Rough figures, taken from calculations and perturbed at random

approximate HSE06 run on 4H-SiC (P63mc), As on Si's site next to As on Si's site (remark: a level of As_Si–As_Si(0) may be missing) finished: ε(0/+2) − Ev = 2.86 eV
approximate HSE06 run on monoclinic HfO2 (P21/c), Sr on Hf's site next to Sr on Hf's site (remark: the host may rearrange around Sr_Hf–Sr_Hf(-2)) finished: ε(-4/-2) − Ev = 2.27 eV